tetragonal MnAg3Au4 in I4/mmm by ML-r²SCAN → bulk modulus K 126 GPa
amorphous SiO2/HfO2 interface with 3.6×10¹⁴ samarium atoms per cm² added as an oxide layer by ML-r²SCAN (remark: a learned potential made the glass; this method failed a lab check; the HfO2 is largely crystalline) → ΔVt -0.492 V
amorphous Ga45S11Se44 by ML-r2SCAN+rVV10 (remark: a learned potential made the glass) → Young modulus 45.4 GPa
H in the Pt matrix (T = 500 K) by ML-r²SCAN → free energy of solute segregation to grain boundaries -0.15 eV
orthorhombic Sc3ZrTi in Amm2 by ML-r²SCAN → bulk modulus K 69 GPa
rhombohedral Ti2Al3Co2BiO12 in R3 by ML-r2SCAN+U, without spin-orbit coupling, over all directions → CBM effective mass 6.6 m_0
tetragonal Mg4CdS5 in I-4m2, neutral S vacancy, S-rich by ML-r²SCAN → formation energy E_f 3.51 eV
Cs4ScZn2Bi3Au2 in P21/c, (010) surface, from the bulk band edges by ML-HSE06 → E_vac − E_VBM 2.44 eV
tetragonal Zr4IrAl in I422 by ML-r²SCAN → estimated band gap 0.00 eV
PtTa–a-Al2O3 interface, with 4.5 interfacial O atoms per nm² by ML-r²SCAN (remark: a learned potential made the glass; this method failed a lab check) → effective workfunction Φ_eff 4.78 eV
monoclinic Sr3U2Cd2O11 in C2/m by ML-r²SCAN → m_h 2.12 m_0
monoclinic FeCo3(10-1) surface in P2/m by ML-r²SCAN → workfunction 4.51 eV
orthorhombic Zn2AsP in Pca2_1, Se on the P site, in the growth that favours it most by ML-r2SCAN with HSE06 band edges (remark: further charges may be stable) → formation energy with the Fermi level at midgap 1.01 eV
R3m MoS2(0001) on Pmn21 Ag3AsS4(010) by ML-r2SCAN+rVV10 with HSE06 band edges → valence-band edge of MoS2 above that of Ag3AsS4 0.40 eV
triclinic PrWO4Br(101) surface in P-1, from the bulk band edges by ML-HSE06 (remark: 4f levels left out) → E_vac − E_VBM 7.63 eV
tetragonal Ba2BeSe3 in I-4m2, neutral Se vacancy, Se-rich by ML-r2SCAN+rVV10 → formation energy E_f 3.99 eV
monoclinic Ca2La2Mg3MnO12 in Pm by ML-r2SCAN+U → rigidity modulus 79 GPa
Na2Ba2YAl3N6 in Fmmm, (012) surface by ML-r²SCAN → E_vac − E_VBM 2.32 eV
PbTe4O9 in C2 by ML-HSE06 → high-frequency dielectric constant ε_∞ 4.38
Y5Ni2As in I4/mcm, (001) surface by an ML model of the study of adsorption in HSE06+D4 (starting from r2SCAN's structures) → ΔE_S* (HSE06+D4) -3.75 eV
amorphous Si0.7Ti0.3O1.45N0.36 on monolayer WSe2 by ML-r2SCAN with hybrid band edges (remark: a learned potential made the glass; this method failed a lab check) → conduction band offset (Si0.7Ti0.3O1.45N0.36 minus WSe2) 0.61 eV
Cu2TiO4 in P21/c, (10-1) surface, from the bulk band edges by ML-r²SCAN → E_vac − E_VBM 6.03 eV
film of Ta2O5 (100) on InAs (111)A by ML-r2SCAN+rVV10 with HSE06 band edges → valence-band edge of Ta2O5 above that of InAs -3.93 eV
tetragonal Hg3CdS4 in I-42m, Ho on the Hg site, in the growth that favours it most by ML-r2SCAN+rVV10 with HSE06 band edges (remark: further charges may be stable) → formation energy with the Fermi level at midgap 0.40 eV
triclinic Rb3ReO5 in P-1 by ML-r²SCAN → ε_∞ (r2SCAN) 2.73
trigonal TiTa35InSi17C18(01-11) surface in P3m1 by ML-r²SCAN → specific surface energy 2.26 J/m²
monoclinic Sr5CaS6 in C2/m by ML-r2SCAN+rVV10 → CBM effective mass 0.42 m_0
orthorhombic HfTaSb(001) surface in Pnma by ML-r²SCAN → specific surface energy 1.47 J/m²
orthorhombic Mg5Se4Te(001) surface in Immm, from the bulk band edges by ML-HSE06 → E_vac − E_VBM 5.16 eV
monoclinic Ba2Au2Bi3 in C2/m by ML-r2SCAN+rVV10 → bulk modulus K 47.0 GPa
monoclinic yttrium arsenate in P2 by ML-r²SCAN (remark: without LO-TO splitting) → ω_max(Γ) 877 cm⁻¹
cubic TiTaRe2(311) surface in Fm-3m by ML-r²SCAN → workfunction 3.98 eV